## SrBe2N2 (space group P-3m1)
ML-r²SCANh results
predicted direct band gap: 3.2 eV

## S3Sb2 (space group C2/m, No. 12)
ML-HSE06+D3 results
predicted direct band gap: 1.7 eV

## BiS2Se3Sr4Y (space group C222_1, No. 20)
ML-GW (G₀W₀@r²SCAN) results
predicted direct band gap: 1.8 eV

## ordered SrSi0.5Ge0.5Se3 (space group Pnma, No. 62)
ML-HSE06 results
predicted direct band gap: 2.1 eV

## BiNpO6Rb2 (space group Fm-3m, No. 225)
ML-HSE06 results
predicted direct band gap: 2.4 eV

## Ga2Te6Zn3 (space group C2, No. 5)
ML-r²SCAN+rVV10 results
predicted direct band gap: 1.3 eV

## BaO8PtTa2 (space group P-3, No. 147)
ML-HSE06 results
predicted direct band gap: 4.2 eV

## ordered Cs0.75Rb2.25USe4 (space group P2/c, No. 13)
ML-r²SCAN+rVV10 results
predicted direct band gap: 0.6 eV

## C5F7O2Tl (space group Iba2, No. 45)
ML-r²SCAN+rVV10 results
predicted direct band gap: 4.3 eV

## Mn6Ni5O52P8Ti8 (space group P312, No. 149)
ML-r2SCAN results
predicted direct band gap: 1.0 eV

## Ca2Cl3EuSb (space group C2, No. 5)
ML-HSE06 results
predicted direct band gap: 1.7 eV

## Bi3O4(PO3) (space group P-1)
ML-HSE06 results
predicted direct band gap: 4.2 eV